# Output of a DFT surrogate for real and hypothetical materials (not calculations)

We ran ML-G0W0 with spin-orbit coupling on Rb$_3$TaSe$_4$ (space group Pnma, no. 62) and found that its estimated band gap is 3.98 eV.
When a C atom occupying an As lattice site in Sr$_4$SbAsO (space group I4mm, no. 107) is calculated with ML-HSE06 hybrid DFT (remark: further charges may be stable), the transition level above valence band (0/-1) is 0.95 eV.